Machine-learning estimates, not calculations

Al on C's site next to Pd on Si's site in 4H-SiC in P63mc was studied in ML-predicted HSE06, where its binding energy Eb (positive = bound) for (Al_C–Pd_Si)[−2] from Al_C[−1] + Pd_Si[−1] equals 0.17 eV. Within ML-HSE06, an arsenic–strontium defect pair (As_B–Sr_B) in zinc-blende BAs is found to have a binding energy Eb (positive = bound) for Fermi level at the conduction band minimum of 0.14 eV. Within ML-HSE06, Ca on In's site next to a vacancy of In in CuAu-I ordered InGaAs2 in P-4m2 (an ordered alloy) is found to have a binding energy Eb (positive = bound) for (Ca_In–Va_In)[−1] from Ca_In[−1] + Va_In[0] of 0.39 eV. Zn on Si's site next to Zn on Si's site in α-quartz SiO2 in P3221 was studied in estimated HSE06, where its binding energy Eb (positive = bound) for (Zn_Si–Zn_Si)[−1] from Zn_Si[−1] + Zn_Si[0] equals 1.79 eV. A beryllium–hydrogen defect pair (Be_Ga–Hᵢ) in zinc-blende GaP in #216 was studied in ML-predicted HSE06, where its binding energy Eb (positive = bound) for neutral defects equals 2.65 eV. A chlorine–cobalt defect pair (Cl_S–Coᵢ) in 2H-MoS₂ was studied in surrogate HSE06, where its binding energy Eb (positive = bound) for Fermi level at the conduction band minimum equals 0.29 eV. Within estimated HSE06, a lithium–niobium defect pair (Li_Al–Nb_Al) in rhombohedral LaAlO₃ in #167 is found to have a binding energy Eb (positive = bound) for Fermi level in the middle of the gap of 0.86 eV. Within ML-predicted HSE06, a nitrogen–lithium defect pair (N_O–Liᵢ) in ferroelectric orthorhombic HfO₂ is found to have a binding energy Eb (positive = bound) for neutral defects of 4.04 eV.